Estimated by a model fitted to DFT

Ti3Al (10-10) (P6_3/mmc) on ScS (100) (Fm-3m) by ML-predicted r²SCAN+rVV10 => work per unit area to separate the interface into two free surfaces 2.1 J m⁻²